Machine-learning estimates, not calculations

Formula & Symmetry & System & Functional & Binding energy at E_F = mid-gap [eV] \\
\hline
diamond-cubic Ge & Fd-3m & Zn at a Ge site paired with a Cu_i interstitial & ML-HSE06 & 0.77 \\